These calculated values have been blurred a little, so none is exact

## baddeleyite-type HfO2, In on Hf's site next to interstitial Cu
approximate HSE06 results
charge transition level (+1/0) below the conduction band minimum: 3.19 eV

## rhombohedral LaAlO3, Hf_Al-V_La pair
approximate HSE06 results
-1/-2 thermodynamic level (from VBM): 0.31 eV

## β-Ga2O3, Ge on Ga's site next to interstitial O
approximate HSE06 results
energy gain upon Ge_Ga(+1) + O_i(+1) → Ge_Ga–O_i(+2): -0.55 eV

## wurtzite GaN (space group P63mc), N at an interstitial site as a nearest neighbour of Si occupying one Ga site
approximate HSE06 results
energy gain upon Si_Ga(+1) + N_i(-1) → Si_Ga–N_i(0): 1.24 eV

## zinc-blende GaAs, nearest-neighbor pair of a V_Ga vacancy and a Si_Ga substitution
approximate HSE06 results
remark: v_Ga can rearrange into a lower defect
neutral complex dissociation energy: 1.13 eV

## 4H-SiC, F substituting for C paired with a P atom occupying a Si site
approximate HSE06 results
transition level for +3/+2 relative to the VBM: 0.48 eV

## Sc2O3 (space group Ia-3), interstitial Mg, q = +2, bixbyite
approximate HSE06 results
remark: 1 of the search's elastic bands or relaxations gave no result, which could hide a lower path
rate-limiting migration barrier (in all three dimensions): 1.86 eV

## crystalline InGaZnO4, with Ga and Zn ordered in rows, complex of substitutional fluorine on the oxygen sublattice and lithium replacing a zinc atom
approximate HSE06 results
transition level above valence band (+1/0): -0.09 eV

## cubic ZnS, nearest-neighbour pair of a single H interstitial and a single Ag atom replacing Zn
approximate HSE06 results
binding energy evaluated at the valence band's top: 0.6 eV

## wurtzite AlN, nearest-neighbour pair of one Zr atom in place of a host Al atom and substitutional Ti on the Al site
approximate HSE06 results
energy lowering upon pairing, Ti_Al(-1) + Zr_Al(0) → Ti_Al–Zr_Al(-1): 1.3 eV

## litharge-type SnO, -1 state of As in interstitial configuration
approximate r2SCAN results
migration barrier (within the (0 0 1) plane): 0.95 eV

## Si2N2O, P on interstitial sites in charge state -1, orthorhombic
approximate HSE06 results
hopping barrier for long-range diffusion (along [0 0 1]): 1.43 eV

## α-Al2O3, nearest-neighbor pair of a Mg_Al substitution and substitutional C on the O sublattice
approximate HSE06 results
energy gain upon C_O(+1) + Mg_Al(-1) → C_O–Mg_Al(0): 0.82 eV

## β-Si3N4, O at an interstitial site next to Si substituting for N
approximate HSE06 results
remark: Si_N–O_i(+1) can rearrange into a lower defect; the host may rearrange around Si_N–O_i(+1); Si_N–O_i can rearrange into a lower defect
ε(+1/-1) above the valence band maximum: 1.73 eV

## bixbyite Y2O3, Al on Y's site next to N on O's site
approximate HSE06 results
reaction energy gain for Al_Y(0) + N_O(0) → Al_Y–N_O(0): 0.51 eV

## A-type La2O3, complex of Y in place of one La atom and substitutional Zr on the La sublattice
approximate HSE06 results
remark: a level of Zr_La(0) may be missing
binding energy with pair and constituents neutral: 0.15 eV

## HfZrO4 (space group Pc), W on the Hf sublattice and Y on the Hf sublattice on neighbouring sites, an ordered alloy
approximate HSE06 results
complex binding energy, W_Hf(+2) + Y_Hf(-1) → W_Hf–Y_Hf(+1): 1.02 eV

## 2H-MoS2 (space group P63/mmc), first-neighbour pair formed by O substituting for S and substitutional P on the S site
approximate HSE06 results
binding energy for all-neutral constituents: -0.01 eV

## GeO2 (space group P3121), tin migration by the interstitial mechanism, α-quartz, charge +4
approximate r2SCAN results
remark: r2SCAN's barrier changed by -0.35 eV from the smaller supercell to the larger, so it may not be converged in the cell's size
migration barrier (along [0 0 1]): 0.37 eV

## silicon, one H atom in an interstitial position immediately neighbouring Zn substituting for Si
approximate HSE06 results
transition level above valence band (0/-1): 0.59 eV

## zinc-blende ZnSe, H interstitial paired with Cl on the Se sublattice at nearest-neighbour distance
approximate HSE06 results
charge-neutral pair binding energy: 2.18 eV

## 2H-WSe2 (space group P63/mmc), complex of Nb in place of one W atom and P replacing a Se atom
approximate HSE06 results
equilibrium binding energy at the valence band's top: -0.36 eV

## GaP (space group F-43m), vacancy-assisted S on P sites (with V_P) in charge state -2, zinc-blende
approximate r2SCAN results
migration enthalpy (in all three dimensions): 2.85 eV

## zircon, ZrSiO4, single La atom replacing Zr with a vacant O site as its nearest neighbour
approximate HSE06 results
defect-pair binding energy for La_Zr(-1) + v_O(-1) → La_Zr–v_O(-2): 0.15 eV

## α-quartz SiO2 (space group P3221), Ge on Si's site next to S on O's site
approximate HSE06 results
remark: Ge_Si–S_O(+3) may not be converged; the host may rearrange around Ge_Si–S_O(+3)
+3/+1 level relative to the VBM: 0.56 eV

## cubic BN, single H interstitial as a nearest neighbour of an interstitial H atom
approximate HSE06 results
energy of the +2/0 transition below the conduction band bottom: 4.46 eV

## bixbyite In2O3, Zr on In's site next to a vacancy of O
approximate HSE06 results
pair binding energy (Zr_In(+1) + v_O(+1) → Zr_In–v_O(+2)): -0.79 eV

## HfSiO4 (space group I41/amd), F_O–V_O complex carrying total charge +3, zircon-type
approximate HSE06 results
remark: The guest and the vacancy have formal charges of one sign, so they may repel, and be kept together only by the definition; The r2SCAN search in 324 sites also met a path whose top is at only about 1.7 eV
migration barrier (in all three dimensions): 2.2 eV

## SrTiO3 (space group I4/mcm), interstitially diffusing Ca carrying total charge +2, tetragonal
approximate r2SCAN results
activation energy for migration (in all three dimensions): 2.03 eV

## germanium, Ga_Ge-H_i pair
approximate HSE06 results
binding energy (Fermi level at the conduction band's bottom): 0.26 eV